# Output of a DFT surrogate for real and hypothetical materials (not calculations)

We ran ML-r2SCAN+rVV10 with HSE06 band edges on 1L-GaSe on an Ag(111) electrode (remark: this method failed a lab check) and found that its electron injection barrier is 0.59 eV.